# Learned estimates of DFT results

Calculations on Cs5LiO2Te (P4/mmm) with ML-r2SCAN with spin–orbit coupling yield a conduction-band spin splitting of 0.0 meV.

Calculations on BaF₃ (#166) with ML-r2SCAN with spin–orbit coupling yield a conduction-band spin splitting of 0.0 meV.

Calculations on AlCsTe₂ (#140) with ML-r2SCAN with spin–orbit coupling yield a conduction-band spin splitting of 0.0 meV.

With ML-r2SCAN with spin–orbit coupling, we obtain for Br₆CdSn₂ (#4) a conduction-band spin splitting of 33.9 meV.

Calculations on Cd₂Cu₄Ge₂S₂Se₃Te₃ (#2) with ML-r2SCAN with spin–orbit coupling yield a conduction-band spin splitting of 5.1 meV.

Calculations on CaCs₂Ga₂H₁₄Sr₂ (#164) with ML-r2SCAN with spin–orbit coupling yield a conduction-band spin splitting of 0.0 meV.

With ML-r2SCAN with spin–orbit coupling, we obtain for Li16Mg8Zr7SnO32 (P-4) a conduction-band spin splitting of 0.0 meV.

Calculations on ClI₂O₁₅Rb₇SeTe (#187) with ML-r2SCAN with spin–orbit coupling yield a conduction-band spin splitting of 0.0 meV.

With ML-r2SCAN with spin–orbit coupling, we obtain for RbK3Sb2O5 (Cm) a conduction-band spin splitting of 11.5 meV.

Calculations on H₁₀HgN₁₂Se₂ (#14) with ML-r2SCAN with spin–orbit coupling yield a conduction-band spin splitting of 0.0 meV.

With ML-r2SCAN with spin–orbit coupling, we obtain for F₇RhTl₄ (#12) a conduction-band spin splitting of 0.0 meV.

Calculations on Br₄H₁₂Si₁₄Sn (#15) with ML-r2SCAN with spin–orbit coupling yield a conduction-band spin splitting of 0.0 meV.

With ML-r2SCAN with spin–orbit coupling, we obtain for C4H7PN2Na2O4S (Imma) a conduction-band spin splitting of 0.0 meV.

With ML-r2SCAN with spin–orbit coupling, we obtain for C₁₉F₂₀O₄ (#1) a conduction-band spin splitting of 0.0 meV.

Calculations on K2TaSbO6 (Fm-3m) with ML-r2SCAN with spin–orbit coupling yield a conduction-band spin splitting of 0.0 meV.

With ML-r2SCAN with spin–orbit coupling, we obtain for Cs4GeRu2Se7 (Pnna) a conduction-band spin splitting of 0.0 meV.

With ML-r2SCAN with spin–orbit coupling, we obtain for C₃₂H₂₆F₁₀N₂O₄ (#2) a conduction-band spin splitting of 0.0 meV.

With ML-r2SCAN with spin–orbit coupling, we obtain for Ba₂S₄Sn (#14) a conduction-band spin splitting of 0.0 meV.

Calculations on AgBa₂BrO₂ (#166) with ML-r2SCAN with spin–orbit coupling yield a conduction-band spin splitting of 0.0 meV.

With ML-r2SCAN with spin–orbit coupling, we obtain for CaO₆PtSe (#2) a conduction-band spin splitting of 0.0 meV.

With ML-r2SCAN with spin–orbit coupling, we obtain for Na₂O₆PTa (#99) a conduction-band spin splitting of 0.1 meV.

Calculations on PdS₃Te (#2) with ML-r2SCAN with spin–orbit coupling yield a conduction-band spin splitting of 0.0 meV.

Calculations on C₂₉H₃₃BNO₂P (#1) with ML-r2SCAN with spin–orbit coupling yield a conduction-band spin splitting of 0.0 meV.

Calculations on O₁₀Sn₂Ti₃ (#35) with ML-r2SCAN with spin–orbit coupling yield a conduction-band spin splitting of 0.0 meV.

With ML-r2SCAN with spin–orbit coupling, we obtain for C₁₈H₁₃N₃ (#2) a conduction-band spin splitting of 0.0 meV.

With ML-r2SCAN with spin–orbit coupling, we obtain for Rb4PbGe2Se6 (C2) a conduction-band spin splitting of 120.7 meV.

With ML-r2SCAN with spin–orbit coupling, we obtain for Bi₂Ca₆GaP (#14) a conduction-band spin splitting of 0.0 meV.

With ML-r2SCAN with spin–orbit coupling, we obtain for Ba₂CaCl₆ (#12) a conduction-band spin splitting of 0.0 meV.

With ML-r2SCAN with spin–orbit coupling, we obtain for LaN₄ScSr₃ (#14) a conduction-band spin splitting of 0.0 meV.

With ML-r2SCAN with spin–orbit coupling, we obtain for H₆IrNa₂O₆ (#2) a conduction-band spin splitting of 0.0 meV.

Calculations on Br₁₀Cs₂ILaPb₅ (#2) with ML-r2SCAN with spin–orbit coupling yield a conduction-band spin splitting of 0.0 meV.

Calculations on AcCaCl₆Rb (#163) with ML-r2SCAN with spin–orbit coupling yield a conduction-band spin splitting of 0.0 meV.